A machine-learned model estimated all of the following values to approximate the stated functional; they are not calculations or measurements. Some random noise has been added.

Using ML-r2SCAN, we find that the solute segregation energy (energy with the dopant at its preferred interface site less that with it in the semiconductor) for one Te atom in place of a host Si atom at the Si(001) face beneath a layer of La (remark: an idealized interface) is about -3.4 eV.
For the interstitial binding energy (relative to the existing neutral cluster and a distant neutral interstitial, positive if bound) of one Ta atom in an interstitial position added to a single P3V defect in Ge (Fd-3m), ML-HSE06 yields about 3.44 eV.
Note that the ML-HSE06 neutral-pair binding energy (positive when the pair is more stable than its separate neutral parts) for Au substituting for Si and Pt at an interstitial site side by side in SiGe (F-43m) is 1.2 eV.
What does ML-r2SCAN give for the relaxed film-substrate work of separation of a film of Ag(001) on WO2(111) (tugarinovite structure) with 8.2e14 B atoms per square centimetre at the interface (remark: not checked against measurements)? about 0.9 J/m2.
The ML-HSE06 prediction for the total binding energy (neutral cluster relative to all its separate neutral parts, positive if bound) of the vacancy-dopant cluster C3SiV in Ge (Fd-3m) is about 0.3 eV.
The segregation energy (negative when the best interface site is more stable than a site inside the semiconductor) obtained with ML-r2SCAN for substitutional Zn on the Si site in the interfacial region of NiSi2/Si(110) (remark: an idealized interface) is -2.4 eV.
Applied to the first-neighbour pair formed by an extra Li atom between lattice sites and one F atom in an interstitial position in germanium, ML-HSE06 gives the association energy (energy released on pairing, with all species neutral) as 1.5 eV.
The segregation energy (best interface site versus semiconductor bulk, negative values favour pile-up) that ML-r2SCAN assigns to the Na_i defect at the interface that Si(110) forms with Yb (fcc) (remark: an idealized interface) is -1.94 eV.
We consider S on the O sublattice as a nearest neighbour of Ag on the Al sublattice in rhombohedral LaAlO3, for which the ML-HSE06 neutral-pair binding energy (positive when the pair is more stable than its separate neutral parts) is 0.7 eV.
For the Al(111)-on-CrB-type TaB(111) interface carrying 6.1e14 N atoms per square centimetre (remark: this method has passed no lab check, and failed one on pairs that react), ML-r2SCAN+rVV10 gives the relaxed separation work as about 2.6 J/m2.
The segregation energy (dopant energy at the best interface site minus that inside the semiconductor) for the Co_i defect at an interface site in the Hf3Ge2/Si(001) stack (remark: an idealized interface), according to ML-r2SCAN, is about -2.40 eV.
ML-HSE06 predicts the neutral-state binding energy for one P atom in place of a host Ti atom adjacent to an interstitial Ti atom in anatase TiO2 to be 0.8 eV.
ML-HSE06 puts the neutral-state binding energy for the 1NN complex of Cr occupying one Ge site with a single O atom replacing Si in SiGe, ordered as zinc blende (the real alloy is random) at 2.4 eV.
